According to ML-r²SCAN, CsKSb₂O₄ [C2] has an estimated direct band gap with SOC of 2.71 eV.
At the ML-r²SCAN level, BaZn2GeIn [I4mm] shows an Im ε_inter at ħω = 1.5 eV of 16.7.
According to ML-r²SCAN, Hf₂MnNi₃Ru₁₅Au [P4/mmm] has a lowest bulk plasmon energy of 10.9 eV.
According to ML-r2SCAN+rVV10, Fm-3m KI(110) on R-3m NaTmS2(10-14) has a shortest interfacial contact distance of 3.12 Å.
According to ML-r²SCAN, Y₅Ge₄ [C2/m] has an elastic anisotropy index Aᵁ of 0.44.
According to ML-r2SCAN+rVV10, La2Ta3S6 [P-6m2] has a resistivity–mean free path product along the worst axis of 90 ×10⁻¹⁶ Ω m².
According to ML-r2SCAN+rVV10, the wurtzite-structured aluminum nitride (11−20)/silver(111) interface (remark: this method failed a lab check) has an effective work of adhesion min(W_sep, 2γ_metal) of 1.24 J/m^2.
At the ML-r2SCAN shifted to the HSE06 gap+SOC level, thallium trichloride [P4/nmm] shows a refractive index n in the crystallographic c direction at λ = 589 nm of 2.16.
At the ML-r²SCAN level, La₃Pt₄Al₂ [C2/m] shows an Im ε_inter at ħω = 2 eV of 12.4.
At the ML-r2SCAN+rVV10 level, Fm-3m K2Pt(111) on Fm-3m MgO(100), fit 2 shows a shortest interfacial contact distance of 2.88 Å.
According to ML-r²SCAN, TePtZn₂ [P2₁/m] has an Im ε_inter at ħω = 5 eV of 8.9.
According to ML-r2SCAN with HSE06 band edges, Ga-site Si in Ba₂MgGa₂P₄ [C2/m] (at the chemical potential limit most favorable to the defect) (remark: further charges may be stable) has an E_f(q = +1, EF = E_VBM) of -0.22 eV.